formula; symmetry; system; functional; remark; result
CeTi4Te4P3; Pnnm; -; ML-r²SCAN; -; shear modulus 41.3 GPa
Tl4SeCl2; I-42d; tellurium incorporated on the chlorine sublattice (TeCl); an ML model of the study of a defect (r²SCAN+rVV10, against HSE06's band edges); further charges may be stable; defect's formation energy in mid-gap, under the growth that favours it 0.16 eV